Machine-learning estimates, not calculations

monoclinic HfO2, As at a site normally held by O in the first coordination shell of the Ba_Hf substitutional defect | ML-estimated HSE06 (remark: shallow levels aren't counted) | location of ε(+5/+3) above the valence band edge: 1.3 eV
diamond cubic Si [Fd-3m], Zn on the Si sublattice in the first coordination shell of Au at a site normally held by Si | ML-predicted HSE06 (remark: shallow levels aren't counted) | ε(-1/-2) referenced to the valence band edge: 1.11 eV
hexagonal La2O3 [P-3m1], C_La-Sr_La pair | estimated HSE06 (remark: shallow levels aren't counted) | location of ε(-4/-6) above the valence band edge: 4.5 eV
α-Al2O3, nearest-neighbour pair of substitutional P on the Al site and a single Mn atom replacing Al | ML-estimated HSE06 (remark: shallow levels aren't counted) | transition level above valence band (-5/-6): 7.96 eV
α-GaN, Si at a N site beside Al on the Ga site | ML-HSE06 (remark: shallow levels aren't counted) | ε(+3/+1) − E_V: 0.46 eV
rutile TiO2, complex of strontium in place of one titanium atom and interstitial iron | surrogate HSE06 (remark: shallow levels aren't counted) | +1/0 ionization level above the VBM: 1.24 eV
α-quartz SiO2, complex of Ca at a Si site and Zr substituting for Si | estimated HSE06 (remark: shallow levels aren't counted) | 0/-1 thermodynamic level (from VBM): 3.08 eV
beta-Si3N4, B on Si's site next to a vacancy of Si | ML-predicted HSE06 (remark: shallow levels aren't counted) | transition level above valence band (+1/0): 0.4 eV
cubic BN, Ga on B's site next to a vacancy of B | ML-estimated HSE06 (remark: shallow levels aren't counted) | thermodynamic -1/-2 level above the valence band: 2.92 eV
4H-SiC, complex of a C atom occupying a Si site and Zn at a C site | ML-predicted HSE06 (remark: shallow levels aren't counted) | transition level for +2/+1 relative to the VBM: 0.14 eV
zinc-blende InP, nearest-neighbor pair of substitutional Ti on the In sublattice and Cd at an In site | ML-predicted HSE06 (remark: shallow levels aren't counted) | 0/-1 level, VBM-referenced: 1.33 eV
sphalerite (ZnS), first-neighbour pair formed by C substituting for S and the Be-on-Zn substitution | surrogate HSE06 (remark: shallow levels aren't counted) | thermodynamic +2/0 level above the valence band: 0.55 eV